This document contains no calculations or measurements, only machine-learned estimates of what each named method would give. Some random noise has been added.

Turning to the vanadium interstitial adjacent to silicon substituting for germanium in α-quartz GeO2, the ML-predicted HSE06 hybrid DFT binding energy (positive if bound) for neutral defects amounts to 1.2 eV.
Turning to a Si substitutional on P adjacent to an interstitial N atom in InP, the ML-predicted HSE06 hybrid DFT binding energy (positive if they attract) (between neutral defects) amounts to about 1.4 eV.
The ML-predicted HSE06 hybrid DFT functional places the association energy (neutral pair from neutral constituents, positive means attraction) for the Cd_Zn-Br_O associate in indium gallium zinc oxide (InGaZnO4) (P2/m, monoclinic, an ordered alloy) at about 1.10 eV.
Note on manganese on the gallium site complexed with hydrogen on the oxygen site (Mn_{Ga}–H_{O}) in IGZO (P2/m, ordered mixed crystal): binding energy (positive if they attract) (between neutral defects) with ML-predicted HSE06 hybrid DFT is -0.24 eV.
The entry for Mn on Al's site next to Re on Al's site in theta-Al2O3 (C2/m) records the ML-predicted HSE06 hybrid DFT binding energy (positive if they attract) (between neutral defects) as 2.17 eV.
